Estimated by a model fitted to DFT

ML-r²SCAN+rVV10 run on P63/mmc Ru(10-10) on I-42m Cu2CdSiTe4(001) (remark: this method failed a lab check: work of separation) finished: W_sep = 2.1 J/m^2